These calculated values have been blurred a little, so none is exact

Formula & Space group & System & Functional & Remark & Result \\
\hline
2H-MoS$_{2}$ & P6$_{3}$/mmc & complex formed by a S vacancy and a Nb substitutional on Mo & approximate HSE & - & (-1/-2) double acceptor level above the valence band 0.83 eV \\
baddeleyite (ZrO$_{2}$) & - & complex formed by an Y substitutional on Zr and a Hf substitutional on Zr & approximate HSE & - & (0/-1) acceptor level above the valence band 0.07 eV \\
baddeleyite-type HfO$_{2}$ & - & complex formed by a Mg substitutional on Hf and a C substitutional on O & approximate HSE & - & (+2/+1) double donor level above the valence band 3.4 eV \\
α-Al$_{2}$O$_{3}$ & R$\bar{3}$c & complex formed by a Ti substitutional on Al and a C substitutional on Al & approximate HSE & C_Al–Ti_Al(-1) has rearranged away from the named sites; C_Al–Ti_Al(-3) has rearranged away from the named sites & (-1/-3) transition level above the valence band 5.68 eV \\
bixbyite Sc$_{2}$O$_{3}$ & - & complex formed by an O vacancy and a Zr substitutional on Sc & approximate HSE & - & (-1/-2) double acceptor level above the valence band 5.22 eV \\
cubic InP & F$\bar{4}$3m & complex formed by a Sn substitutional on In and a S substitutional on P & approximate HSE & - & (+2/0) transition level above the valence band 1.28 eV \\